Task: estimate the ML-r²SCAN+rVV10 result for a Fm-3m CdF2(111)/Imm2 SrSi6N8(010) stack.
Answer: shortest distance across 1.6 Å

Task: estimate the ML-r²SCAN+SOC result for rhombohedral barium calcium molybdenum oxide BaCa2MoO6 (R-3, rhombohedral).
Answer: valence spin splitting coefficient α 0.000 eV Å

Task: estimate the ML-r²SCAN+rVV10 result for tetragonal Sr8As4H2O (I4/mmm, tetragonal).
Answer: elastic constant (C12) 22 GPa

Task: estimate the ML-r²SCAN+rVV10 with HSE06 band edges result for Pm-3m K3AuO(100) on a Cmcm La3TaO7(001) substrate.
Answer: conduction offset (film less substrate) -2.2 eV